Estimated by a model fitted to DFT

Task: estimate the ML-estimated HSE06 result for the F_i defect with a single Mn interstitial as its nearest neighbour in silicon (remark: shallow levels aren't counted).
Answer: ε(+2/+1) referenced to the valence band edge 0.09 eV

Task: estimate the ML-predicted HSE06 result for substitutional As on the Hf sublattice next to a N interstitial in monoclinic HfO2 (remark: shallow levels aren't counted).
Answer: (-2/-4) level measured from the valence band maximum 4.15 eV

Q: What does surrogate HSE06 give for the first-neighbour pair formed by the N interstitial and C on the Si sublattice in α-quartz SiO2 [P3221] (remark: shallow levels aren't counted)?
A: The 0/-1 charge-state transition energy above the VBM is 4 eV.

Task: estimate the ML-HSE06 result for the Ca_Zr-Sn_Zr complex in monoclinic ZrO2 (remark: shallow levels aren't counted).
Answer: thermodynamic charge transition level (-2/-4) from the valence band 4.53 eV